## KZr5Te10 in P-1, #2
ML-r2SCAN+rVV10 results
bulk-to-shear modulus ratio: 1.55

## V5W7 in Pm, #6
ML-DFT (r2SCAN) results
interband contribution to ε_2 at 2 eV: 24.2

## Pd5VSe in P4/mmm, #123
ML-DFT (r2SCAN) results
interband contribution to ε_2 at 1.25 eV: 39.8

## ErTaO4 in P2/c, #13
ML-hybrid DFT (HSE06) results
remark: 4f levels left out
estimated minimum direct band gap with spin-orbit coupling: 6.09 eV

## Sr2MnCr2O7 in P-421m, #113
ML-r2SCAN+U and HSE06 results
highest figure of merit for piezoelectric energy harvesting: 0.49 GPa

## Ra3MgTa2O9 in P-3m1
ML-DFT (r2SCAN) results
ΔE to next CB: 0.20 eV

## InGeS3 in Pnma
ML-r2SCAN+rVV10 results
longitudinal wave velocity: 3.61 km/s

## Ca2LaPd2 in P21/m
ML-DFT (r2SCAN) results
highest plasma frequency ω_p in any direction: 2.80 eV

## Ta3Ni2 in I4/mmm, #139
ML-DFT (r2SCAN) results
elastic stiffness C12: 200 GPa

## Ga3Cu4Ge2 in P-62m, #189
ML-DFT (r2SCAN) results
elastic stiffness C12: 82 GPa

## SrRh5Cu7 in Imm2
ML-DFT (r2SCAN) results
ε_2 at 633 nm: 21.5

## Zn3Ga6Te6Se2S4 in Cc, #9, for T = 300 K
ML-r2SCAN+rVV10 results
heat-capacity-weighted relative anharmonic linewidth (% of phonon frequency): 1.13

## KS in P63/mmc, #194
ML-r2SCAN+rVV10 results
max. phononic bandgap width: 215 cm⁻¹

## LaCeIn4SiPd in Pmn21, #31
ML-DFT (r2SCAN) results
reflectance (λ = 550 nm): 56.0 %

## AgPd4Pt3Au9 in P-4m2, #115
ML-DFT (r2SCAN) results
interband contribution to ε_2 at 5 eV: 5.17

## Al5O3N3 in Pmm2, #25
ML-DFT (r2SCAN) results
magnetization M: 0.000 μB/atom

## Mn4Ta2O9 in P-3c1, #165
ML-r2SCAN+U and HSE06 results
strongest IR peak position: 502 cm⁻¹

## La2AgCuS2Te2 in P-4m2, #115
ML-DFT (r2SCAN) results
optical birefringence: 0.084

## Y2Sc2ZnCuS3O17 in Pnma, #62
ML-DFT (r2SCAN) results
estimated direct band gap deformation potential ∂E_g,dir/∂ln V: -0.54 eV

## Sr4Y3Ag4BiSe4O8 in Cmcm, #63
ML-r2SCAN and r2SCAN+rVV10 results
maximum polar LO phonon wavenumber: 609 cm⁻¹

## Co2TaSe3 in P21/m
ML-r2SCAN+rVV10 results
DOS at the Fermi level: 0.130 per eV per atom

## KCa6Ti2TlO12 in P3, #143
ML-DFT (r2SCAN) results
summed IR intensity ΣI_IR: 18857 km/mol

## CuTlF6 in P21/m, #11
ML-r2SCAN+U results
relative change in magnetic moment per unit volumetric strain, (dM/M)/(dV/V): -0.04

## PtCu2Ag in P4/nmm, #129
ML-DFT (r2SCAN) results
T_lum (film thickness 10 nm): 27.5 %